However they are worded, all statements below give machine-learned estimates of the named method's results, not calculations or measurements. Some random noise has been added.

Evaluating the binding energy Eb (neutral defects, positive if bound) for a Ti substitutional on Sn neighboring an interstitial Cr atom in rutile tin dioxide with ML-HSE gives 1.27 eV.
For reference, the ML-HSE complex binding energy for neutral pair from neutral constituents (positive means attraction) for the vacancy-W pair (V_B–W_B) in cubic boron nitride (BN) (F-43m) is 3.84 eV.
The pairing energy (neutral pair from neutral constituents, positive = bound) for a pair made of niobium at the titanium position and a scandium interstitial defect (Nb_Ti–Sc_i) in anatase titanium(IV) oxide (I41/amd), according to ML-HSE, is -0.3 eV.
If ML-HSE is used for a vacancy of Hf next to interstitial Mn in HfZrO4 (Pc, an ordered alloy), the resulting binding energy of the complex (neutral pair from neutral constituents, energy released on pairing) is about 9.7 eV.
Evaluating the binding energy (positive if they attract) (between neutral defects) for the oxygen-selenium pair (O_i–Se_N) in cubic BN (boron nitride) (F-43m) with ML-HSE gives 3.57 eV.
The entry for interstitial F next to interstitial Zn in wurtzite GaN (P63mc) records the ML-HSE binding energy (positive means attraction) for neutral pair from neutral constituents as about 3.4 eV.
Using ML-HSE, we find that the pair binding energy for neutral defects (> 0 is attractive) for Nb on Si's site next to interstitial W in 3C-SiC (F-43m) is about 1.17 eV.
Based on ML-HSE, the binding energy (positive if they attract) (between neutral defects) for S on O's site next to Sn on Zn's site in wurtzite ZnO (P63mc) is estimated at about -0.3 eV.
Our ML-HSE estimate of the pairing energy for neutral pair from neutral constituents (positive means attraction) for the La_Sr–Mo_Ti center in tetragonal strontium titanium trioxide is about 2.27 eV.
For the association energy for neutral defects (> 0 is attractive) for a complex of a Bi substitutional on As and a Si substitutional on As in B3 aluminum arsenide, the ML-HSE value is 0.29 eV.
The ML-HSE Eb (neutral defects, energy released on pairing) for interstitial Li next to interstitial Sc in cubic Y2O3 (Ia-3) is 0.0 eV.
For a vacancy of N next to Ni on B's site in BN (F-43m), ML-HSE gives the binding energy (positive if they attract) (between neutral defects) as 4.2 eV.
Note on a Br–C defect pair (Br_Sb–C_Ga) in gallium antimonide: complex binding energy for neutral defects (isolated defects minus complex) with ML-HSE is 1.17 eV.
Here the binding energy (positive if they attract) (between neutral defects) for the Zr-Sb pair (Zr_Zn–Sb_Se) in zincblende ZnSe is given by ML-HSE as 2.6 eV.
With exchange and correlation described by ML-HSE, the pairing energy (energy cost of separating the pair) for neutral pair from neutral constituents for the Ag_Al-V_N complex in wurtzite AlN (P63mc, hexagonal) is 6.1 eV.
